Machine-learning estimates, not calculations

1. tetragonal Ta2Se(001) on cubic aluminum phosphide (100): estimated r2SCAN+rVV10 (remark: this method failed a lab check: work of separation) interfacial work of separation 0.39 J/m^2
2. cubic ZrW2(100) on cubic zirconium carbide (100): estimated r2SCAN+rVV10 interfacial work of separation 3.25 J/m^2
3. hexagonal titanium silicon carbide (0001) on cubic sodium(111): estimated r2SCAN+rVV10 interfacial work of separation 1.38 J/m^2
4. tetragonal HfSiS(001) on cubic hafnium nitride (100): estimated r2SCAN+rVV10 interfacial work of separation 1.45 J/m^2